Properties predicted by machine learning for materials that may not exist (not calculations)

| compound | symmetry | method | result |
|---|---|---|---|
| La$_{2}$Ga$_{3}$Mn | #69 | ML-r²SCAN | bulk modulus B 63 GPa |
| Ni$_{5}$PtSi$_{3}$ | #193 | ML-r²SCAN | lowest Drude plasma frequency 3.58 eV |
| Y$_{3}$Ir$_{2}$Au$_{3}$ | #63 | ML-r²SCAN | smallest principal value of unscreened ħω_p 2.39 eV |
| Ba$_{2}$RuPtP | #129 | ML-r²SCAN | negative ratio of transverse to axial strain 0.321 |